Predictions of a model fitted to DFT for possibly hypothetical materials:

| formula | symmetry | case | method | remark | transition level above valence band (0/-1) [eV] |
|---|---|---|---|---|---|
| Ag2 In2 S1 Te3 | C2 | Mg$_\text{In}$ center | ML-r²SCAN+rVV10 with HSE06 band edges | further charges may be stable | 0.02 |
| MgBeSiB5 | Cmce | Sn on B's site | ML-r²SCAN with HSE06 band edges | further charges may be stable | 1.65 |
| F3 H1 Mg1 Rb2 | Immm | H$_\text{F}$ center | ML-HSE06 | further charges may be stable | 4.16 |
| copper aluminum oxide (CuAlO$_{2}$) | R-3m | S$_\text{O}$ center | ML-HSE06 | further charges may be stable | 3.62 |
| Cd2 Ge1 P4 Si1 | I-4 | Al$_\text{Si}$ center | ML-HSE06 | further charges may be stable | 0.04 |
| Y4Er2Sn6S6O15 | I4/mmm | Mg on S's site | ML-r²SCAN with HSE06 band edges | further charges may be stable; 4f levels left out | 1.98 |
| As2 Ba2 Mg1 | Ibam | Ba$_\text{Mg}$ center | ML-DD-RSH-CAM | further charges may be stable | 1.64 |
| Al3 Cu1 P2 Se2 | P-4m2 | Mg$_\text{Al}$ center | ML-HSE06 | further charges may be stable | 0.16 |